Task: estimate the ML-r²SCAN with HSE06 band edges result for MgB2/Ge(110) (remark: this method failed a lab check).
Answer: n-SBH 0.54 eV

Q: What does ML-r²SCAN with HSE06 band edges give for Cr3Si/GaN(0001) (remark: this method failed a lab check)?
A: The n-SBH is 0.74 eV.

Q: What does ML-r²SCAN with HSE06 band edges give for YNi/diamond(111) (remark: this method failed a lab check)?
A: The n-SBH is 4.08 eV.

Q: What does ML-r²SCAN with HSE06 band edges give for Ni3B on ZnO(10-10) (remark: this method failed a lab check)?
A: The n-SBH is -0.01 eV.